Machine-learning estimates, not calculations

surrogate r2SCAN+rVV10 gives BaPd(010) on top of Ti(10-10) a W_sep of 2 J/m2. surrogate r2SCAN+rVV10 gives YPt₂(111) on top of TiO₂(101) [P4₂/mnm] (remark: this method failed a lab check: work of separation) a W_sep of 3.3 J/m2. surrogate r2SCAN+rVV10 predicts that CuBSe₂(110) on top of cubic C(110) has a W_sep of 1.5 J/m2. surrogate r2SCAN+rVV10 gives La(001) deposited on Pd-terminated PdCoO₂(0001) (remark: this method has passed no lab check, and failed one on pairs that react) a W_sep of 4.4 J/m2. surrogate r2SCAN+rVV10 predicts that Pm-3m TmAu(111) on Fm-3m Ir(111) has a W_sep of 3.8 J/m2. surrogate r2SCAN+rVV10 predicts that PtS(101) on top of Tl₂PtCl₆(100) has a W_sep of 0.8 J/m2. surrogate r2SCAN+rVV10 gives HoHg(110) on top of CeO₂(111) (remark: this method failed a lab check: work of separation) a W_sep of 2.3 J/m2. surrogate r2SCAN+rVV10 predicts that Fm-3m Ir(100) on F-43m ZnSe(100) (remark: this method failed a lab check: work of separation) has a W_sep of 2.5 J/m2. surrogate r2SCAN+rVV10 gives Cu₃Au(110) on top of TiSi₂(021) [Cmcm] a W_sep of 3.1 J/m2. surrogate r2SCAN+rVV10 predicts that Mo(100) on top of Te(10-10) (remark: this method failed a lab check: work of separation) has a W_sep of 3.3 J/m2. surrogate r2SCAN+rVV10 gives Im-3m W(110) on P6/mmm SrAg5(0001) a W_sep of 2.9 J/m2. surrogate r2SCAN+rVV10 gives Ru(0001) on top of Co₂AlSi₂(11-20) a W_sep of 4.3 J/m2. surrogate r2SCAN+rVV10 gives Ru₂Si(100) on top of Zr₅Te₆(10-10) a W_sep of 3.1 J/m2. surrogate r2SCAN+rVV10 gives Hf(0001) deposited on Li₃PO₄(110) (remark: this method failed a lab check: a work of adhesion's change between two substrates) a W_sep of 0.9 J/m2. surrogate r2SCAN+rVV10 gives TaN(10-10) [P-62m] on top of Pd₇Se₂(001) a W_sep of 3.6 J/m2. surrogate r2SCAN+rVV10 gives Tm(10-10) on top of LuPd(100) a W_sep of 3 J/m2. surrogate r2SCAN+rVV10 predicts that AuZn(111) on top of Cu₃Au(111) has a W_sep of 2.5 J/m2. surrogate r2SCAN+rVV10 predicts that body-centered cubic W(100) on top of BaTiF₆(10-10) (remark: this method failed a lab check: work of separation) has a W_sep of 1.1 J/m2. surrogate r2SCAN+rVV10 predicts that Ni₂In₃(10-10) on top of Ho(10-10) has a W_sep of 3.1 J/m2. surrogate r2SCAN+rVV10 gives AlTi₄N₃(0001) on top of NiSb₂(010) a W_sep of 2.9 J/m2. surrogate r2SCAN+rVV10 predicts that SrTiO₃(110) on top of Sr₂PdO₃(001) has a W_sep of 0.8 J/m2. surrogate r2SCAN+rVV10 predicts that Cu(100) on top of HfN(100) has a W_sep of 2.5 J/m2. surrogate r2SCAN+rVV10 gives ScRh₃(111) on top of Nb₆C₅(021) a W_sep of 3.9 J/m2. surrogate r2SCAN+rVV10 gives P4/mmm MnAl(001) on P-4m2 Si3Ge(110) [diamond structure (100)] (remark: this method failed a lab check: work of separation) a W_sep of 3.2 J/m2.